Rough figures, taken from calculations and perturbed at random

approximate HSE06 gives Ba on Hf's site next to interstitial F in monoclinic HfO2 in P21/c (remark: Ba_Hf–F_i can rearrange into a lower defect; F_i can rearrange into a lower defect) a pair binding energy for EF at midgap (positive = bound) of 0.42 eV.